Estimates for ideal, clean interfaces

Within estimated r²SCAN+rVV10, a film of gallium phosphide (111)A on germanium(111) is found to have a work of separation of 1.8 J/m^2.

Within estimated r²SCAN+rVV10, Cmcm YGe(111) on Pmc21 InGaN2(100) [wurtzite (11-20)] (remark: this method failed a lab check: work of separation) is found to have a work of separation of 2.17 J/m^2.

a film of tantalum diboride (10-12) on Cu2SnTe3(010) was studied in estimated r²SCAN+rVV10, where its work of separation equals 1.86 J/m^2.

Within estimated r²SCAN+rVV10, a film of Ru2B3(10-12) on Co2FeSi(100) is found to have a work of separation of 4.55 J/m^2.

a film of hafnium disilicide (010) on Hf5Te4(110) was studied in estimated r²SCAN+rVV10, where its work of separation equals 2.01 J/m^2.

a film of barium telluride (100) on silica(100) [P4_12_12] was studied in estimated r²SCAN+rVV10, where its work of separation equals 1.74 J/m^2.

Within estimated r²SCAN+rVV10, a film of iron palladium (101) on calcium sulfate (001) (remark: this method failed a lab check: work of separation) is found to have a work of separation of 0.58 J/m^2.

Within estimated r²SCAN+rVV10, P21/m HfS3(001) on Pnnm RuP2(010) is found to have a work of separation of 0.4 J/m^2.

a film of Co2MnAl(111) on ZrIr3(100) was studied in estimated r²SCAN+rVV10, where its work of separation equals 5.7 J/m^2.

R-3m RbTmO2(0001) on Fd-3m Si(111) was studied in estimated r²SCAN+rVV10, where its work of separation equals 0.5 J/m^2.

a film of nickel(II) sulfide (11-20) on gadolinium tantalate (001) was studied in estimated r²SCAN+rVV10 (remark: this method failed a lab check: work of separation), where its work of separation equals 0.6 J/m^2.

Within estimated r²SCAN+rVV10, P63/mcm Zr5Al3C(10-11) on P63/mcm Sc5Ge3(10-11) is found to have a work of separation of 3.23 J/m^2.